Estimated by a model fitted to DFT

{"compound": "α-aluminum(III) oxide", "system": "nearest-neighbor H_i–N_i pair", "method": "estimated HSE06", "binding energy of the complex for neutral defects (positive means attraction) [eV]": 4.46}
{"compound": "zinc-blende Si0.5Ge0.5", "system": "nearest-neighbor F_i–O_i pair, alloy with ordered site occupancy", "method": "ML-estimated HSE06", "binding energy of the complex for neutral defects (positive means attraction) [eV]": 0.48}
{"compound": "4H-carborundum", "system": "nearest-neighbor F_C–Li_i pair", "method": "ML-HSE06", "binding energy of the complex for neutral defects (positive means attraction) [eV]": 2.32}
{"compound": "diamond cubic elemental silicon", "system": "nearest-neighbor Ge_Si–I_Si pair", "method": "ML-predicted HSE06", "binding energy of the complex for Ge_Si⁰ + I_Si⁰ -> (Ge_Si-I_Si)⁰ (positive means attraction) [eV]": 0.11}
{"compound": "cubic scandium sesquioxide", "space_group": "Ia-3", "system": "nearest-neighbor Zr_Sc–Cr_i pair", "method": "ML-HSE06", "binding energy of the complex for neutral defects (positive means attraction) [eV]": 0.71}
{"compound": "ordered Hf0.5Zr0.5O2", "space_group": "Pc", "system": "nearest-neighbor Li_Zr–Vac_Hf pair, alloy with ordered site occupancy", "method": "ML-predicted HSE06", "binding energy of the complex for Li_Zr⁰ + Vac_Hf⁰ -> (Li_Zr-Vac_Hf)⁰ (positive means attraction) [eV]": 1.4}
{"compound": "zinc-blende cadmium(II) telluride", "space_group": "F-43m", "system": "nearest-neighbor O_Te–Co_i pair", "method": "ML-predicted HSE06", "binding energy of the complex for O_Te⁰ + Co_i⁺¹ -> (O_Te-Co_i)⁺¹ (positive means attraction) [eV]": 0.19}
{"compound": "diamond-cubic germanium", "space_group": "Fd-3m", "system": "nearest-neighbor Al_Ge–Cu_Ge pair", "method": "surrogate HSE06", "binding energy of the complex for Al_Ge⁻¹ + Cu_Ge⁻¹ + 2 h⁺ -> (Al_Ge-Cu_Ge)⁰ (positive means attraction) [eV]": 0.36}
{"compound": "A-type lanthanum sesquioxide", "system": "nearest-neighbor N_O–Si_La pair", "method": "ML-estimated HSE06", "binding energy of the complex for neutral defects (positive means attraction) [eV]": 3.03}
{"compound": "wurtzite GaN", "space_group": "P63mc", "system": "C on Ga's site next to Hf on Ga's site", "method": "ML-estimated HSE06", "binding energy of the complex for neutral defects (positive means attraction) [eV]": 0.73}
{"compound": "h-boron nitride", "system": "nearest-neighbor C_N–Fe_i pair", "method": "surrogate HSE06", "binding energy of the complex for C_N⁻¹ + Fe_i⁰ -> (C_N-Fe_i)⁻¹ (positive means attraction) [eV]": 0.71}
{"compound": "alpha-calcium difluoride", "system": "nearest-neighbor Ga_Ca–Vac_F pair", "method": "surrogate HSE06", "binding energy of the complex for neutral defects (positive means attraction) [eV]": 2.15}
{"compound": "ZrSiO4", "space_group": "I41/amd", "system": "F on O's site next to Fe on Si's site", "method": "surrogate HSE06", "binding energy of the complex for neutral defects (positive means attraction) [eV]": 5.08}
{"compound": "rutile titanium(IV) oxide", "system": "nearest-neighbor F_O–Ta_Ti pair", "method": "ML-estimated HSE06", "binding energy of the complex for neutral defects (positive means attraction) [eV]": -0.04}
{"compound": "CuAu-I ordered InGaAs2", "space_group": "P-4m2", "system": "Ge on In's site next to Sn on Ga's site, an ordered alloy", "method": "estimated HSE06", "binding energy of the complex for Ge_In⁺¹ + Sn_Ga⁺¹ -> (Ge_In-Sn_Ga)⁺² (positive means attraction) [eV]": -0.27}
{"compound": "hafnium(IV) oxide", "space_group": "Pca2_1", "system": "nearest-neighbor As_O–La_Hf pair", "method": "estimated HSE06", "binding energy of the complex for As_O⁻¹ + La_Hf⁻¹ -> (As_O-La_Hf)⁻² (positive means attraction) [eV]": -0.08}
{"compound": "monoclinic ZrO2", "space_group": "P21/c", "system": "Cl on O's site next to Nb on Zr's site", "method": "estimated HSE06", "binding energy of the complex for neutral defects (positive means attraction) [eV]": 1.07}
{"compound": "molybdenite (moly disulfide)", "space_group": "P6_3/mmc", "system": "nearest-neighbor In_Mo–P_S pair", "method": "estimated HSE06", "binding energy of the complex for neutral defects (positive means attraction) [eV]": 0.36}
{"compound": "monoclinic gallium sesquioxide", "system": "nearest-neighbor Si_Ga–Si_Ga pair", "method": "ML-HSE06", "binding energy of the complex for Si_Ga⁺¹ + Si_Ga⁺¹ -> (Si_Ga-Si_Ga)⁺² (positive means attraction) [eV]": -0.3}
{"compound": "sinoite (disilicon dinitride oxide)", "system": "nearest-neighbor F_O–S_O pair", "method": "ML-predicted HSE06", "binding energy of the complex for F_O⁻¹ + S_O⁰ -> (F_O-S_O)⁻¹ (positive means attraction) [eV]": 0.43}
{"compound": "alpha-quartz SiO2", "space_group": "P3221", "system": "Nb on Si's site next to interstitial C", "method": "ML-predicted HSE06", "binding energy of the complex for Nb_Si⁰ + C_i⁰ -> (Nb_Si-C_i)⁰ (positive means attraction) [eV]": 1.9}
{"compound": "indium gallium zinc oxide", "space_group": "P2/m", "system": "nearest-neighbor Al_Zn–Ti_In pair, alloy with ordered site occupancy", "method": "estimated HSE06", "binding energy of the complex for Al_Zn⁺¹ + Ti_In⁺¹ -> (Al_Zn-Ti_In)⁺² (positive means attraction) [eV]": -0.26}
{"compound": "zinc-blende GaP", "space_group": "F-43m", "system": "Si on Ga's site next to interstitial Mn", "method": "estimated HSE06", "binding energy of the complex for Si_Ga⁺¹ + Mn_i⁻¹ -> (Si_Ga-Mn_i)⁰ (positive means attraction) [eV]": 0.6}
{"compound": "zinc-blende indium monophosphide", "space_group": "F-43m", "system": "nearest-neighbor O_P–K_i pair", "method": "ML-HSE06", "binding energy of the complex for p-type limit, E_F = E_v (positive means attraction) [eV]": -0.09}